Estimates, from a fitted model

ML-estimated c lattice parameter [nm]
NaMnInF$_6$ (P321) | 0.662
BaRh$_2$CSe$_2$ (I4/mmm) | 0.812
RbMoF$_6$ (R$\bar{3}$) | 0.918
Ti$_{4.944}$Si$_{2.824}$N$_{0.116}$Al$_{0.116}$ (P6$_3$/mcm) | 0.555
Li4ZnH4 (I4/m) | 0.632
AgWCl$_6$ (R3) | 1.573
Mg$_{2.99}$Mn$_{0.01}$Sb$_{0.49}$Bi$_{1.5}$Te$_{0.01}$ (P$\bar{3}$m1) | 0.791
Li$_{0.1}$Ta$_{0.9}$S$_2$ (R3m) | 1.970